Surrogate-model predictions:

Calculations on a (21-31) slab of ordered Ta0.75Nb0.25C in P-6m2, #187 with ML-r2SCAN yield a work function Φ of 3.8 eV.

With ML-r2SCAN, we obtain for a (10-10) slab of Al9 Ir1 Sr1 in P6_3/mmc, #194 a work function Φ of 3.4 eV.